Rough figures, taken from calculations and perturbed at random.

Within the approximate r²SCAN+rVV10 with HSE06 band edges approximation, the conduction-band edge of BiInO3 above that of Ge for the orthorhombic BiInO3(100)/cubic Ge(110) heterojunction takes the value about 1.0 eV.
Estimated GB segregation free energy for vanadium in hexagonal close-packed cobalt at 850 K (approximate r2SCAN meta-GGA): -0.3 eV.
The entry for Fe on Ga's site next to Li on Ga's site in β-Ga2O3 (C2/m) records the approximate r2SCAN meta-GGA trap level Et − Ev (-/0) as 0.82 eV.
Here the GB segregation free energy for Tc in Ni at 650 K is given by approximate r2SCAN meta-GGA as about -0.07 eV.
The approximate r²SCAN+rVV10 with HSE06 band edges conduction-band edge of WSeS above that of ZrSeS for WSeS on ZrSeS is about 0.7 eV.
The predicted migration barrier in the (0 0 1) plane for Hf migration by the vacancy mechanism in La2O3 (P-3m1, hexagonal, on La's site, paired with a vacancy of La, charge -2), using approximate r2SCAN meta-GGA, is about 2.2 eV.
We report the approximate r²SCAN+rVV10 with HSE06 band edges valence-band edge of Bi2Te2Se above that of Sr3P4 for the rhombohedral Bi2Te2Se(0001)/orthorhombic Sr3P4(010) heterojunction as about -0.26 eV.
[approximate HSE06 hybrid DFT] The Eb (positive = bound) for Fermi energy at the valence band edge for the (Va_Mo + Re_Mo) complex in 2H-molybdenum disulfide (remark: the donor level of Re_Mo is probably too deep) is about 0.43 eV.
In the approximate HSE06 hybrid DFT description of S substituting for Ge or Si at the interface of Ge grown on Si0.25Ge0.75(001) (1.59×10¹⁴ cm⁻²) (remark: the alloy is an ordered stand-in), the energy of segregation to the interface from within Si0.25Ge0.75 is 0.04 eV.
In the case of the (Si_B + Mg_B) complex in c-boron nitride, the trap depth Ec − Et (0/+) from approximate HSE06 hybrid DFT is about 6.07 eV.
When the (Mg_Hf + In_Hf) complex in monoclinic hafnium oxide is treated with approximate HSE06 hybrid DFT, the Eb (positive = bound) for (In_Hf-Mg_Hf)⁻ formed from In_Hf⁻ + Mg_Hf⁰ is about 1.07 eV.
